Values estimated by a neural network for materials that may not exist (not first-principles results).

* Fe2Ga4Te12Zn3 (I-42d): ML-r²SCAN+rVV10 compression modulus 35.9 GPa
* Zn10Si2Hg3Rh4 (Pmmm): ML-DFT-r2SCAN compression modulus 115 GPa
* Al3Hg3In3O4S8 (P2): ML-DFT-r2SCAN compression modulus 59 GPa
* BiSbSc2Y2 (I4mm): ML-r²SCAN+rVV10 compression modulus 70 GPa